{"compound": "Ba1 Hf1 S5 Sn1", "space_group": "P212121, no. 19", "method": "ML-r²SCAN", "average volume per atom [Å³ per atom]": 25.0}
{"compound": "Al1 K3 P2", "space_group": "Ibam, no. 72", "method": "ML-r2SCAN+rVV10", "electron density-of-states effective mass [m0]": 0.245}